According to an ML model of the study of a defect (r2SCAN+rVV10, against HSE06's band edges), a hydrogen interstitial defect (H(i)) in InAl2Sb3 (space group P3m1, trigonal) (remark: further charges may be stable) has a defect's formation energy in mid-gap, under the growth that favours it of 1.44 eV.
According to ML-r2SCAN with HSE06 band edges, substitutional titanium on the aluminum site (Ti(Al)) in ordered AlSb0.125As0.875 (space group F-43m, cubic) (growth conditions most conducive to defect formation) (remark: further charges may be stable) has a formation energy with Fermi level in mid gap of 1.72 eV.
At the ML-r2SCAN+rVV10 with HSE06 band edges level, tellurium on the mercury site (Te(Hg)) in ordered Cd0.5Hg0.5Te (space group Cm, monoclinic) (growth conditions most conducive to defect formation) (remark: further charges may be stable) shows a formation energy with Fermi level in mid gap of 1.27 eV.
At the ML-r2SCAN+rVV10 with HSE06 band edges level, tin on the calcium site (Sn(Ca)) in Ca2Sn2As3P (space group C2, monoclinic) (growth conditions most conducive to defect formation) (remark: further charges may be stable) shows a formation energy with Fermi level in mid gap of 0.66 eV.
According to an ML model of the study of a defect (r2SCAN, against HSE06's band edges), substitutional germanium on the gallium site (Ge(Ga)) in ordered Ga0.25Al0.75N (space group Cm, monoclinic) (remark: further charges may be stable) has a defect's formation energy in mid-gap, under the growth that favours it of 0.33 eV.
According to ML-r2SCAN with HSE06 band edges, F on S's site in RbPt2S3 (space group R-3m) (in the growth that favours it most) (remark: further charges may be stable) has a formation energy with Fermi level in mid gap of 2.31 eV.
According to ML-r2SCAN with HSE06 band edges, interstitial H in B (space group Pnnm) (in the growth that favours it most) (remark: further charges may be stable) has a formation energy with Fermi level in mid gap of 1.78 eV.
According to ML-r2SCAN with HSE06 band edges, C on P's site in Ag3Sn2Si3P6 (space group I-43m) (in the growth that favours it most) (remark: further charges may be stable) has a formation energy with Fermi level in mid gap of 1.53 eV.
According to ML-r2SCAN with HSE06 band edges, substitutional nitrogen on the sulfur site (N(S)) in Cu2HgGeS4 (space group Pmn2_1, orthorhombic) (growth conditions most conducive to defect formation) (remark: further charges may be stable) has a formation energy with Fermi level in mid gap of 2.83 eV.
At the ML-r2SCAN with HSE06 band edges level, substitutional boron on the germanium site (B(Ge)) in low-temperature Ru2Ge3 (growth conditions most conducive to defect formation) (remark: further charges may be stable) shows a formation energy with Fermi level in mid gap of 1.10 eV.
At the ML-r2SCAN+rVV10 with HSE06 band edges level, substitutional aluminum on the zirconium site (Al(Zr)) in zirconium(IV) sulfide (ZrS2) (space group R-3m, rhombohedral) (growth conditions most conducive to defect formation) (remark: further charges may be stable) shows a formation energy with Fermi level in mid gap of 1.12 eV.
At the ML-r2SCAN with HSE06 band edges level, a vacant germanium site (Va(Ge)) in CaGe2N2 (space group P4_2mc, tetragonal) (growth conditions most conducive to defect formation) (remark: further charges may be stable) shows a formation energy with Fermi level in mid gap of 2.85 eV.
At the ML-r2SCAN with HSE06 band edges level, substitutional oxygen on the sulfur site (O(S)) in BiAl2S4 (space group P4/nnc, tetragonal) (growth conditions most conducive to defect formation) (remark: further charges may be stable) shows a formation energy with Fermi level in mid gap of 1.12 eV.
At the ML-r2SCAN with HSE06 band edges level, S on Sr's site in Sr5As2S2 (space group P21/c) (in the growth that favours it most) (remark: further charges may be stable) shows a formation energy with Fermi level in mid gap of 2.58 eV.
At the ML-r2SCAN with HSE06 band edges level, a hydrogen interstitial defect (H(i)) in Ba2Sc2Se5 (space group Pnna, orthorhombic) (growth conditions most conducive to defect formation) (remark: further charges may be stable) shows a formation energy with Fermi level in mid gap of 1.52 eV.
According to ML-r2SCAN+rVV10 with HSE06 band edges, substitutional tin on the bismuth site (Sn(Bi)) in BiSbTe3 (space group P2/m, monoclinic) (growth conditions most conducive to defect formation) (remark: further charges may be stable) has a formation energy with Fermi level in mid gap of -0.07 eV.
According to ML-r2SCAN+rVV10 with HSE06 band edges, substitutional aluminum on the mercury site (Al(Hg)) in MgHg2S3 (space group Cmc2_1, orthorhombic) (growth conditions most conducive to defect formation) (remark: further charges may be stable) has a formation energy with Fermi level in mid gap of -0.46 eV.
According to ML-r2SCAN with HSE06 band edges, F on O's site in Sn3GeO8 (space group Immm) (in the growth that favours it most) (remark: further charges may be stable) has a formation energy with Fermi level in mid gap of -1.07 eV.
According to ML-r2SCAN with HSE06 band edges, substitutional fluorine on the oxygen site (F(O)) in magnesium diselenite (MgSe2O5) (space group Pbcn, orthorhombic) (growth conditions most conducive to defect formation) (remark: further charges may be stable) has a formation energy with Fermi level in mid gap of 1.49 eV.
At the ML-r2SCAN with HSE06 band edges level, a cesium interstitial (Cs(i)) in CsKAl6O4N4 (space group P-42_1m, tetragonal) (growth conditions most conducive to defect formation) (remark: further charges may be stable) shows a formation energy with Fermi level in mid gap of 4.23 eV.
According to ML-r2SCAN with HSE06 band edges, Co on Ti's site in TiO2 (space group C2/m) (in the growth that favours it most) (remark: further charges may be stable) has a formation energy with Fermi level in mid gap of 1.29 eV.
According to ML-r2SCAN with HSE06 band edges, substitutional aluminum on the magnesium site (Al(Mg)) in ordered Mg0.75Zn0.25S (space group P-43m, cubic) (growth conditions most conducive to defect formation) (remark: further charges may be stable) has a formation energy with Fermi level in mid gap of -0.61 eV.
According to ML-r2SCAN+rVV10 with HSE06 band edges, substitutional fluorine on the selenium site (F(Se)) in SrBe3TeAsSe5 (space group P2_1/c, monoclinic) (growth conditions most conducive to defect formation) (remark: further charges may be stable) has a formation energy with Fermi level in mid gap of 1.45 eV.
At the ML-r2SCAN+rVV10 with HSE06 band edges level, Ba on Au's site in K5SiBi2AsAu2 (space group P63/mmc) (in the growth that favours it most) (remark: further charges may be stable) shows a formation energy with Fermi level in mid gap of 2.33 eV.
At the ML-r2SCAN with HSE06 band edges level, interstitial H in ZnGeAs2 (space group I-42d) (in the growth that favours it most) (remark: further charges may be stable) shows a formation energy with Fermi level in mid gap of 1.79 eV.
At the ML model of the study of a defect (r2SCAN, against HSE06's band edges) level, substitutional carbon on the nitrogen site (C(N)) in Ba3WN4 (space group Pbca, orthorhombic) (remark: further charges may be stable) shows a defect's formation energy in mid-gap, under the growth that favours it of 1.72 eV.
According to ML-r2SCAN+rVV10 with HSE06 band edges, substitutional lithium on the magnesium site (Li(Mg)) in MgBeSn2As4 (space group I-4, tetragonal) (growth conditions most conducive to defect formation) (remark: further charges may be stable) has a formation energy with Fermi level in mid gap of 0.37 eV.
According to ML-r2SCAN with HSE06 band edges, substitutional selenium on the fluorine site (Se(F)) in podlesnoite (BaCa2(CO3)2F2) (growth conditions most conducive to defect formation) (remark: further charges may be stable) has a formation energy with Fermi level in mid gap of 2.58 eV.
At the ML-r2SCAN with HSE06 band edges level, substitutional niobium on the hafnium site (Nb(Hf)) in Cu2HfTe3 (space group C2/m, monoclinic) (growth conditions most conducive to defect formation) (remark: further charges may be stable) shows a formation energy with Fermi level in mid gap of 0.92 eV.
According to ML-r2SCAN with HSE06 band edges, C on P's site in Si3P4 (space group P63/m) (in the growth that favours it most) (remark: further charges may be stable) has a formation energy with Fermi level in mid gap of 1.78 eV.
At the ML model of the study of a defect (r2SCAN, against HSE06's band edges) level, a hydrogen interstitial defect (H(i)) in Sr10As2Se7 (space group C2/m, monoclinic) (remark: further charges may be stable) shows a defect's formation energy in mid-gap, under the growth that favours it of 0.97 eV.
According to ML-r2SCAN with HSE06 band edges, aluminum on the mercury site (Al(Hg)) in Hg4Al6WO16 (space group I-43m, cubic) (growth conditions most conducive to defect formation) (remark: further charges may be stable) has a formation energy with Fermi level in mid gap of 0.70 eV.